Predictions of a model fitted to DFT (not calculations).

crystal	theory	remark	result
a-Si0.53Sr0.33Sn0.08Ta0.06O1.7	ML-r2SCAN	a learned potential made the glass	predicted band gap (tail states included) 4.00 eV
a-Al0.82Si0.18O1.59	ML-r2SCAN	a learned potential made the glass	predicted band gap (tail states included) 4.26 eV
amorphous Si54As8S38	ML-HSE06	a learned potential made the glass	predicted band gap (tail states excluded) 2.40 eV
a-SiTaScOxNy (Si:Ta:Sc = 81:15:4, O:N = 67:33)	ML-r2SCAN	a learned potential made the glass	predicted band gap (tail states included) 2.51 eV
a-SiAlYOxNy (Si:Al:Y = 58:38:4, O:N = 78:22)	ML-HSE06	a learned potential made the glass	predicted band gap (tail states included) 4.69 eV
a-Ge0.11As0.47Te0.42	ML-HSE06	a learned potential made the glass	predicted band gap (tail states excluded) 1.43 eV
a-Ge0.05Si0.44Te0.51	ML-HSE06	a learned potential made the glass	predicted band gap (tail states excluded) 1.69 eV
amorphous Al59Si29Sr12 oxynitride with 27% N	ML-r2SCAN	a learned potential made the glass	predicted band gap (tail states included) 3.31 eV
a-Al0.53Si0.41Te0.06O1.735	ML-HSE06	a learned potential made the glass	predicted band gap (tail states included) 5.04 eV
amorphous Si68Ta22Sr10 oxide	ML-r2SCAN	a learned potential made the glass	predicted band gap (tail states included) 3.97 eV
amorphous As63Ti37 oxide	ML-HSE06	a learned potential made the glass	predicted band gap (tail states included) 4.25 eV
a-Ge0.24Te0.41Se0.35	ML-HSE06	a learned potential made the glass	predicted band gap (tail states excluded) 1.64 eV